All results below come from a machine-learned surrogate that estimates what the named method would give; none is a calculation or measurement. Some random noise has been added.

Within surrogate HSE06, the association energy (energy cost of separating the pair) for neutral pair from neutral constituents for Cu_Si-Ni_Si in silicon comes to 0.6 eV.
As for the H–O complex (H_Ge–O_Ge) in α-germanium, the E_bind (positive means attraction) for neutral pair from neutral constituents with surrogate HSE06 comes out at 1.8 eV.
Method: surrogate HSE06; property: complex binding energy for neutral pair from neutral constituents (energy released on pairing); structure: a Pd–Hf defect pair (Pd$_{Ge}$–Hf$_{i}$) in zinc blende Si$_{0.5}$Ge$_{0.5}$ (alloy with ordered site occupancy); value: 2.2 eV.
As for Fᵢ–Bᵢ in zinc-blende SiGe (F4̄3m, cubic, modeled as an ordered alloy), the binding energy Eb (positive = bound) for neutral defects with surrogate HSE06 comes out at 1.62 eV.
System: P incorporated on the Si sublattice next to a Mn interstitial defect in zinc-blende SiGe (F-43m, atomically ordered alloy); functional: surrogate HSE06; association energy for neutral defects (positive if bound): 0.7 eV.
We consider the O interstitial paired with Re at a substitutional site (O_i–Re_Ge) in germanium (Ge), for which the surrogate HSE06 pairing energy for neutral pair from neutral constituents (energy cost of separating the pair) is 0.46 eV.
The value we adopt for the surrogate HSE06 association energy (neutral defects, positive means attraction) of a Nb dopant on a Si site next to a Cr interstitial defect in zinc-blende SiGe (F$\bar{4}$3m, No. 216, alloy with ordered site occupancy) is 1.4 eV.
System: substitutional Mn on the Ge site next to substitutional O on the Si site in zinc-blende SiGe (atomically ordered alloy); functional: surrogate HSE06; binding energy (neutral defects, positive means attraction): 2.3 eV.
Density functional theory with surrogate HSE06 puts the cumulative binding energy for the vacancy-dopant cluster AsTe2V in diamond-cubic Ge (Fd-3m) (remark: all defects neutral) at 6.3 eV.
With exchange and correlation described by surrogate HSE06, the pair binding energy (energy cost of separating the pair) for neutral defects for Co on Si's site next to interstitial Li in zinc-blende SiGe (F-43m, an ordered alloy) is 1.2 eV.
Next is interstitial Mo next to interstitial Ta in diamond-cubic Ge (Fd-3m), where surrogate HSE06 puts the binding energy (positive if they attract) (between neutral defects) at 0.9 eV.
For Al on Ge's site next to Cu on Ge's site in diamond-cubic Ge (Fd-3m), the pair binding energy (neutral pair from neutral constituents, > 0 is attractive) expected from surrogate HSE06 is about 0.3 eV.
With exchange and correlation described by surrogate HSE06, the binding energy (positive if they attract) (between neutral defects) for a Pd-on-Si substitution next to a Pd interstitial defect (Pd_{Si}–Pd_{i}) in zincblende SiGe (F-43m, an ordered alloy) is 2.0 eV.
The surrogate HSE06 functional places the interstitial binding energy (relative to the existing neutral cluster and a distant neutral interstitial, positive if bound) for one nickel atom in an interstitial position added to a complex of one vacancy and two N on adjoining lattice sites in diamond-cubic Ge at 2.1 eV.
Modelling diamond cubic Si (Fd-3m) containing the Nb_i defect attached to a cluster of two Be substituted next to a vacancy (remark: all defects neutral) with surrogate HSE06, one finds that the interstitial trapping energy is 2.8 eV.
In surrogate HSE06, the complex binding energy for neutral defects (energy released on pairing) associated with a Ru-on-Ge substitution complexed with a N-on-Si substitution in zinc-blende Si$_{0.5}$Ge$_{0.5}$ (F$\bar{4}$3m, chemically ordered alloy) is 1.9 eV.
